formula & symmetry & theory & remark & result \\
\hline
Sr2GeS4 & P2_1/m & ML-DFT-HSE06 & - & high-frequency relative permittivity 4.5 \\
Ti12Zn4C9Bi6 & P-31m & ML-DFT-r2SCAN & - & estimated band-gap energy 0.0 eV \\
γ-Sr2GeSe4 & - & ML-DFT-r2SCAN & - & clamped-ion permittivity ε∞ computed with the r2SCAN functional 5.5 \\
InxAl1−xAs (x = 0.25)/Al0.375Ga0.625As0.375Sb0.625 grown on GaAs(001) & - & ML-HSE06 with spin–orbit coupling & this method failed a lab check & Ec(second layer) - Ec(first layer) 0.1 eV \\